Surrogate-model predictions

ML-predicted DFT-HSE06 run on 4H-carborundum, nearest-neighbor Pd_Si–Al_Si pair finished: binding energy (positive if they attract) (Al_Si(-1) + Pd_Si(0) → Al_Si–Pd_Si(-1)) = 0.06 eV
ML-predicted DFT-HSE06 run on alpha-quartz SiO2 (P3221), Sr on Si's site next to interstitial Li finished: binding energy (positive if they attract) (Sr_Si(-1) + Li_i(+1) → Sr_Si–Li_i(0)) = 2.01 eV
ML-estimated DFT-HSE06 run on cubic gallium monoarsenide, nearest-neighbor Ta_Ga–Ta_Ga pair finished: binding energy (positive if they attract) (Fermi level at the valence band's top) = -1.1 eV
ML-DFT-HSE06 run on hafnium zirconate (Pc), nearest-neighbor Na_Zr–N_O pair, atomically ordered alloy finished: binding energy (positive if they attract) (N_O(+2) + Na_Zr(-3) → N_O–Na_Zr(-1)) = 1.77 eV
surrogate DFT-HSE06 run on alpha-Al2O3 (R-3c), C on O's site next to interstitial Be finished: binding energy (positive if they attract) (between neutral defects) = 6.88 eV
ML-DFT-HSE06 run on zinc blende indium monophosphide, nearest-neighbor Ga_P–B_In pair finished: binding energy (positive if they attract) (Fermi level at the conduction band's bottom) = 0.35 eV
ML-estimated DFT-HSE06 run on monoclinic HfO2 (P21/c), Sr on Hf's site next to interstitial Mn finished: binding energy (positive if they attract) (Sr_Hf(-2) + Mn_i(+1) → Sr_Hf–Mn_i(-1)) = 0.91 eV
ML-estimated DFT-HSE06 run on germanium-I, nearest-neighbor Te_Ge–Si_Ge pair finished: binding energy (positive if they attract) (between neutral defects) = -0.08 eV
ML-DFT-HSE06 run on zincite (zinc monoxide), nearest-neighbor Feᵢ–In_Zn pair finished: binding energy (positive if they attract) (Fermi level at mid-gap) = -0.59 eV
surrogate DFT-HSE06 run on cubic Y2O3 (Ia-3), Zr on Y's site next to interstitial Fe finished: binding energy (positive if they attract) (Fermi level at mid-gap) = -0.14 eV
ML-estimated DFT-HSE06 run on sphalerite zinc telluride, nearest-neighbor P_Te–Be_Zn pair finished: binding energy (positive if they attract) (Fermi level at mid-gap) = 0.05 eV
ML-predicted DFT-HSE06 run on MgO (Fm-3m), Al on Mg's site next to interstitial Na finished: binding energy (positive if they attract) (between neutral defects) = 0.06 eV
ML-predicted DFT-HSE06 run on β-Si3N4 (P63/m), Mn on Si's site next to interstitial H finished: binding energy (positive if they attract) (Mn_Si(+1) + H_i(+1) → Mn_Si–H_i(+2)) = -0.6 eV
ML-DFT-HSE06 run on argutite (germanium(IV) oxide), nearest-neighbor Cl_O–Be_Ge pair finished: binding energy (positive if they attract) (Be_Ge(0) + Cl_O(+1) → Be_Ge–Cl_O(+1)) = 1.31 eV
ML-predicted DFT-HSE06 run on ceria (ceric oxide), nearest-neighbor Y_Ce–La_Ce pair finished: binding energy (positive if they attract) (La_Ce(-1) + Y_Ce(-1) → La_Ce–Y_Ce(-2)) = 0.09 eV
surrogate DFT-HSE06 run on A-type lanthanum sesquioxide, nearest-neighbor Feᵢ–Ti_La pair finished: binding energy (positive if they attract) (Ti_La(+1) + Fe_i(+2) → Ti_La–Fe_i(+3)) = 0.5 eV